Estimates for ideal, clean interfaces

Q: What does surrogate r2SCAN+rVV10 give for a film of hexagonal Tc(0001) on cubic BAs(100) (remark: this method failed a lab check: work of separation)?
A: The work of separation W_sep is 3.52 J/m².

Q: What does surrogate r2SCAN+rVV10 give for Pm-3m PrHg(110) on I41md NbP(103)?
A: The work of separation W_sep is 2.14 J/m².

Q: What does surrogate r2SCAN+rVV10 give for a film of tetragonal AgYTe2(100) on hexagonal MoSe2(0001)?
A: The work of separation W_sep is 0.2 J/m².

Task: estimate the surrogate r2SCAN+rVV10 result for a film of hexagonal TaS2(0001) on trigonal BaMg2Sb2(0001) (remark: this method failed a lab check: work of separation).
Answer: work of separation W_sep 0.81 J/m²

Task: estimate the surrogate r2SCAN+rVV10 result for a film of cubic SrHg(110) on hexagonal Ho(10-10).
Answer: work of separation W_sep 1.64 J/m²

Task: estimate the surrogate r2SCAN+rVV10 result for a film of bcc Li(100) on orthorhombic Cu3Sn(001).
Answer: work of separation W_sep 1.78 J/m²

Q: What does surrogate r2SCAN+rVV10 give for a film of hexagonal BaAg5(0001) on rhombohedral B13C2(01-12)?
A: The work of separation W_sep is 2.46 J/m².

Q: What does surrogate r2SCAN+rVV10 give for a film of cubic CdS(110) on cubic C(110)?
A: The work of separation W_sep is 1.14 J/m².

Task: estimate the surrogate r2SCAN+rVV10 result for a film of cubic TiRu(100) on monoclinic Ag2SiS3(001) (remark: this method failed a lab check: work of separation).
Answer: work of separation W_sep 2.55 J/m²

Task: estimate the surrogate r2SCAN+rVV10 result for R-3m SnSb2Te4(0001) on P21 HfZrO4(001) [ferroelectric hafnia (100)].
Answer: work of separation W_sep 0.33 J/m²

Q: What does surrogate r2SCAN+rVV10 give for Pm-3m TaIr3(111) on Fm-3m PbF2(111) (remark: this method failed a lab check: work of separation)?
A: The work of separation W_sep is 1.17 J/m².

Q: What does surrogate r2SCAN+rVV10 give for a film of fcc Ni(111) on anti-Ruddlesden–Popper Ca4Bi2O(001) (remark: this method failed a lab check: work of separation)?
A: The work of separation W_sep is 1.65 J/m².

Task: estimate the surrogate r2SCAN+rVV10 result for a film of cubic GaSb(110) on rhombohedral CaPtF6(11-20).
Answer: work of separation W_sep 0.74 J/m²

Task: estimate the surrogate r2SCAN+rVV10 result for a film of hexagonal AlB2(10-11) on tetragonal BaHfN2(001) (remark: this method failed a lab check: work of separation).
Answer: work of separation W_sep 0.84 J/m²

Q: What does surrogate r2SCAN+rVV10 give for a film of fcc Pt(111) on cubic CsPbCl3(100) (remark: this method failed a lab check: work of separation)?
A: The work of separation W_sep is 0.86 J/m².

Q: What does surrogate r2SCAN+rVV10 give for a film of cubic InP(110) on orthorhombic Pb3O4(100)?
A: The work of separation W_sep is 1.43 J/m².

Task: estimate the surrogate r2SCAN+rVV10 result for a film of L10 MnPt(101) on tetragonal BiOCl(001) (remark: this method failed a lab check: work of separation).
Answer: work of separation W_sep 0.43 J/m²

Q: What does surrogate r2SCAN+rVV10 give for P63/mmc Nb2GaC(0001) on Im-3m W(111)?
A: The work of separation W_sep is 4.97 J/m².

Q: What does surrogate r2SCAN+rVV10 give for C2/m Nb2Se(001) on Fm-3m Ir2P(111)?
A: The work of separation W_sep is 2.1 J/m².

Q: What does surrogate r2SCAN+rVV10 give for a film of cubic GaP(111)A on cubic ZnS(111)B?
A: The work of separation W_sep is 2.04 J/m².

Task: estimate the surrogate r2SCAN+rVV10 result for a film of rock-salt NdSb(100) on cubic CaS(100) (remark: this method failed a lab check: work of separation).
Answer: work of separation W_sep 0.42 J/m²

Q: What does surrogate r2SCAN+rVV10 give for a film of rutile RuO2(110) on cubic ZrO2(111) (remark: this method failed a lab check: work of separation)?
A: The work of separation W_sep is 1.34 J/m².

Q: What does surrogate r2SCAN+rVV10 give for a film of perovskite LaLuO3(100) on cubic InP(110)?
A: The work of separation W_sep is 1.38 J/m².

Q: What does surrogate r2SCAN+rVV10 give for a film of B2 ErMg(100) on orthorhombic InPO4(010) (remark: this method failed a lab check: work of separation)?
A: The work of separation W_sep is 3.7 J/m².